* Rh₂O₃ in Pbcn, No. 60, vanadium on the rhodium site: ML-r2SCAN with HSE06 band edges (remark: further charges may be stable) (0/-1) charge transition level above the VBM 2.06 eV
* cubic Zn₂Ti₃O₈, scandium on the titanium site: ML-r2SCAN with HSE06 band edges (remark: further charges may be stable) (0/-1) charge transition level above the VBM 0.93 eV
* As₂S₃ in P2₁/c, No. 14, nitrogen on the sulfur site: ML-HSE06 (remark: further charges may be stable) (0/-1) charge transition level above the VBM 0.82 eV
* Ba₂Sr₂Bi₂S in I4/mmm, No. 139, arsenic on the sulfur site: ML-HSE06 (remark: further charges may be stable) (0/-1) charge transition level above the VBM 0.13 eV
* InSiTe₃ in P3̄1m, No. 162, sulfur on the tellurium site: ML-r2SCAN+rVV10 with HSE06 band edges (remark: further charges may be stable) (0/-1) charge transition level above the VBM 1.30 eV
* Hg₃CrO₆ in R3m, No. 160, oxygen self-interstitial: ML-r2SCAN with HSE06 band edges (remark: further charges may be stable) (0/-1) charge transition level above the VBM 1.58 eV
* ZrSiS₄ in I4₁/amd, No. 141, zirconium self-interstitial: ML-HSE06 (remark: further charges may be stable) (0/-1) charge transition level above the VBM 2.27 eV
* AlTaO₄ in Pbcn, No. 60, titanium on the tantalum site: ML-HSE06 (remark: further charges may be stable) (0/-1) charge transition level above the VBM 0.86 eV
* MgBeSn₂As₄ in I4̄, No. 82, vanadium on the magnesium site: ML-r2SCAN+rVV10 with HSE06 band edges (remark: further charges may be stable) (0/-1) charge transition level above the VBM 1.40 eV
* CaAl2S4 in Fddd, S vacancy: ML-HSE06 (remark: further charges may be stable) (0/-1) charge transition level above the VBM 4.10 eV
* ordered Ga₀.₅Al₀.₅Sb in I4̄2d, No. 122, germanium on the antimony site: ML-r2SCAN+rVV10 with HSE06 band edges (remark: further charges may be stable) (0/-1) charge transition level above the VBM 0.01 eV
* Mn₂CdSiSeO₃ in Cm, No. 8, nitrogen on the selenium site: ML-DD-RSH-CAM (remark: further charges may be stable) (0/-1) charge transition level above the VBM 1.12 eV
* Sn₂O(CN₂) in Pccn, No. 56, antimony on the tin site: ML-r2SCAN with HSE06 band edges (remark: further charges may be stable) (0/-1) charge transition level above the VBM 1.46 eV
* Hf₃SnO₈ in P2, No. 3, aluminum on the tin site: ML-HSE06 (remark: further charges may be stable) (0/-1) charge transition level above the VBM 1.10 eV
* CuZn2AlSe4 in I-42m, Mg on Al's site: ML-r2SCAN with HSE06 band edges (remark: further charges may be stable) (0/-1) charge transition level above the VBM 0.17 eV
* MgSc₂S₄ in Cm, No. 8, vacancy on the scandium sublattice: ML-HSE06 (remark: further charges may be stable) (0/-1) charge transition level above the VBM 0.73 eV
* Zn₂Ge₂AsN₃ in C2, No. 5, lithium on the zinc site: ML-r2SCAN with HSE06 band edges (remark: further charges may be stable) (0/-1) charge transition level above the VBM 0.16 eV
* Ag₂BeGeS₄ in I4̄, No. 82, chromium on the germanium site: ML-HSE06 (remark: further charges may be stable) (0/-1) charge transition level above the VBM 1.26 eV
* Na2Pb3HfS6 in C2/m, Hf on Pb's site: ML-HSE06 (remark: further charges may be stable) (0/-1) charge transition level above the VBM 1.97 eV
* BeSiAs₂ in I4̄2d, No. 122, actinium on the arsenic site: ML-HSE06 (remark: further charges may be stable) (0/-1) charge transition level above the VBM 1.16 eV
* NdCuS2 in P21/c, S vacancy: ML-HSE06 (remark: further charges may be stable; 4f levels left out) (0/-1) charge transition level above the VBM 1.95 eV
* Ba₇Ge₄Te₅ in Pm, No. 6, vacancy on the tellurium sublattice: ML-HSE06 (remark: further charges may be stable) (0/-1) charge transition level above the VBM 1.65 eV
* CuAlO₂ in P6₃/mmc, No. 194, platinum on the copper site: ML-HSE06 (remark: further charges may be stable) (0/-1) charge transition level above the VBM 2.35 eV
* TbInSiO5 in Pbca, C on O's site: ML-r2SCAN with HSE06 band edges (remark: further charges may be stable; 4f levels left out) (0/-1) charge transition level above the VBM 3.17 eV
* Al₇Si₄As₇ in P3m1, No. 156, vacancy on the arsenic sublattice: ML-HSE06 (remark: further charges may be stable) (0/-1) charge transition level above the VBM 0.94 eV
* KLi(NH2)2 in Pnma, C on N's site: ML-HSE06 (remark: further charges may be stable) (0/-1) charge transition level above the VBM 2.76 eV
* Nd₃B₃H₁₆C₁₉Se₅ in Cmce, No. 64, magnesium on the neodymium site: ML-HSE06 (remark: further charges may be stable; 4f levels left out) (0/-1) charge transition level above the VBM 0.51 eV
* Zn₃BeTe₄ in I4̄2m, No. 121, copper on the zinc site: ML-r2SCAN+rVV10 with HSE06 band edges (remark: further charges may be stable) (0/-1) charge transition level above the VBM 0.32 eV
* Mg3BeSe4 in I-42m, Mg on Se's site: ML-r2SCAN with HSE06 band edges (remark: further charges may be stable) (0/-1) charge transition level above the VBM 3.44 eV
* Fe2PS3 in P21, N on S's site: ML-r2SCAN+rVV10 with HSE06 band edges (remark: further charges may be stable) (0/-1) charge transition level above the VBM 0.68 eV
* La₃YO₆ in R3, No. 146, vacancy on the yttrium sublattice: ML-HSE06 (remark: further charges may be stable) (0/-1) charge transition level above the VBM 1.23 eV
* BeSnAsP in I2₁2₁2₁, No. 24, terbium on the tin site: ML-HSE06 (remark: further charges may be stable; 4f levels left out) (0/-1) charge transition level above the VBM 0.03 eV